Surrogate-model predictions

cubic YMg(100)/hexagonal niobium nitride (10-10) interface by estimated r2SCAN+rVV10 -> work of separation 3 J m-2
barium(110) on zirconia(101) (tetragonal zirconia structure) by estimated r2SCAN+rVV10 (remark: this method failed a lab check: a work of adhesion's change between two substrates) -> work of separation 0.96 J m-2